Surrogate-model predictions

At the ML-HSE06 level, the F_i defect paired with the B_Ga substitutional defect at nearest-neighbour distance in cubic GaP shows a binding energy with pair and constituents neutral of 0.48 eV.
At the ML-estimated HSE06 level, a complex of an As_O substitution and a Cl_i interstitial in bixbyite Y2O3 shows a complex binding energy for total charge +5 of 0.67 eV.